Calculated results with some random noise added

crystal; space group; system; theory; remark; result
wurtzite ZnO; -; complex of the Si_Zn substitutional defect and the Cu-on-Zn substitution at nearest-neighbour separation; approximate HSE06; -; (+2/+1) level measured from the valence band maximum 1.9 eV
wurtzite AlN; -; Y_Al-V_Al complex; approximate HSE06; Y_Al–v_Al can rearrange into a lower defect; energy of the -1/-2 transition above the valence band top 2.11 eV
HfO2; Pca21; nearest-neighbour configuration of La occupying one Hf site and N on the O sublattice; approximate HSE06; "La_Hf–N_O(+4) has rearranged away from the named sites; La_Hf–N_O(+4) may not be converged"; thermodynamic +4/+2 level above the valence band 1.28 eV
hafnon, HfSiO4; -; Si at a site normally held by Hf in the first coordination shell of Ti occupying one Hf site; approximate HSE06; -; position of the +1/0 level above the VBM 0.86 eV